These calculated values have been blurred a little, so none is exact

We ran approximate HSE on C on the O site paired with Ba on the Hf site in monoclinic HfO2 (remark: Ba_Hf–C_O(-2) has rearranged away from the named sites; the host may rearrange around Ba_Hf–C_O(-2)) and found that its (2−/4−) thermodynamic transition level above the valence band edge is 4.58 eV.
When Mn at an interstitial site paired with a substitutional Au dopant in Si is calculated with approximate HSE, the (1+/0) thermodynamic transition level below the conduction band edge is 1.33 eV.